Machine-learning estimates, not calculations

formula, functional, remark, work of separation [J/m²]
film of Sn(110) on LuPO₄(100), surrogate r2SCAN+rVV10, this method failed a lab check: work of separation, 0.44
Pmmn RuB2(100) on P63/mmc Co(0001), surrogate r2SCAN+rVV10, -, 4.57
film of Ti₃AlC(111) on CoAl(111), surrogate r2SCAN+rVV10, -, 4.79
film of Na(110) on Ti₃Al(0001), surrogate r2SCAN+rVV10, -, 1.34
film of HfB₂(0001) on YRh₂(100), surrogate r2SCAN+rVV10, -, 4.72
film of Al(111) on Cu₂ZnGeSe₄(103), surrogate r2SCAN+rVV10, this method failed a lab check: work of separation, 0.92
film of PrMg₂(111) on Lu(0001), surrogate r2SCAN+rVV10, -, 2.15
P63/mmc Ti2AlC(0001) on Pm-3m HoTl(111), surrogate r2SCAN+rVV10, -, 2.93
film of BaHBr(001) on ZnSe(100), surrogate r2SCAN+rVV10, -, 0.24
Pm-3m YPt3(110) on P63/mmc MoSe2(0001), surrogate r2SCAN+rVV10, this method failed a lab check: work of separation, 1.58
film of YVO₄(100) on CaPtO₃(010), surrogate r2SCAN+rVV10, -, 1.12
film of MnBi(101̄0) on ZrS(001), surrogate r2SCAN+rVV10, -, 0.44